# Values estimated by a neural network for possibly hypothetical materials

ML-DFT-r2SCAN run on GaBe2AgSe4 in I-42m, no. 121, (114) surface plane finished: adsorption energy of S by r2SCAN = 0.30 eV
ML-DFT-r2SCAN run on K2AuGa in P4/nmm, (102) surface finished: adsorption energy of H by r2SCAN = -0.11 eV